Surrogate-model predictions

Crystal; Space group; System; Functional; Remark; Result
wurtzite gallium(III) nitride; P6₃mc; defect pair of a Sr dopant on a Ga site and a Te dopant on a N site (SrGa–TeN); ML-estimated HSE06; shallow levels aren't counted; transition level above valence band (+4/+3) 0.06 eV
beta-gallium(III) oxide; C2/m; defect pair of a C dopant on an O site and a Mo dopant on a Ga site (CO–MoGa); estimated HSE06; shallow levels aren't counted; transition level above valence band (0/-1) 3.49 eV
diamond cubic silicon; Fd3̄m; defect pair of substitutional Ta and a C interstitial defect (Ta_Si–Cᵢ); estimated HSE06; shallow levels aren't counted; transition level above valence band (+1/0) 0.55 eV
α-aluminum oxide; -; defect pair of an As dopant on an O site and a Si dopant on an Al site (AsO–SiAl); ML-estimated HSE06; shallow levels aren't counted; transition level above valence band (0/-2) 7.07 eV
HfO2; Pca21; interstitial Cr next to interstitial Fe; ML-predicted HSE06; shallow levels aren't counted; transition level above valence band (+3/+2) 2.75 eV
zinc-blende GaAs; F-43m; Nb on Ga's site next to interstitial Fe; ML-HSE06; shallow levels aren't counted; transition level above valence band (+1/0) 0.79 eV
anatase (titania); -; defect pair of a B dopant on a Ti site and a Nb dopant on a Ti site (BTi–NbTi); surrogate HSE06; shallow levels aren't counted; transition level above valence band (+1/0) 0.85 eV
h-boron nitride; P6₃/mmc; defect pair of a Ga dopant on a B site and a Mo dopant on a B site (GaB–MoB); ML-estimated HSE06; shallow levels aren't counted; transition level above valence band (0/-1) 4.37 eV
IGZO; P2/m; defect pair of a Sc dopant on a Ga site and interstitial O (Sc_Ga–Oᵢ), long-range-ordered alloy; estimated HSE06; shallow levels aren't counted; transition level above valence band (0/-2) 2.65 eV
3C-SiC; F-43m; In on C's site next to a vacancy of C; surrogate HSE06; shallow levels aren't counted; transition level above valence band (+2/+1) 0.75 eV
monoclinic zirconium dioxide; P2₁/c; defect pair of a Ga dopant on a Zr site and a Ni interstitial defect (Ga_Zr–Niᵢ); ML-estimated HSE06; shallow levels aren't counted; transition level above valence band (+3/+2) 0.27 eV
low quartz (silicon dioxide); -; defect pair of a F interstitial defect and a Li interstitial defect (Fᵢ–Liᵢ); ML-estimated HSE06; shallow levels aren't counted; transition level above valence band (+1/0) 0.77 eV
hafnium orthosilicate; I4₁/amd; defect pair of a Be dopant on a Hf site and a C dopant on a Si site (BeHf–CSi); ML-predicted HSE06; shallow levels aren't counted; transition level above valence band (+1/0) 0.9 eV